| compound | theory | remark | reversible work per unit area to separate the interface into two free surfaces [J m⁻²] |
|---|---|---|---|
| K(110)/LaOBr(001) | ML-r2SCAN+rVV10 | this method failed a lab check | 0.2 |